{"compound": "orthorhombic ThC₂N₄", "space_group": "Fddd", "method": "ML-DD-r2SCANH with spin-orbit coupling", "predicted bandgap [eV]": 4.98}